Te61As29Se10 glass | an ML model of a learned potential | ρ_mass 5.38 g/cm^3
Se34Ge29S27Sb10 glass | an ML model of a learned potential | ρ_mass 3.94 g/cm^3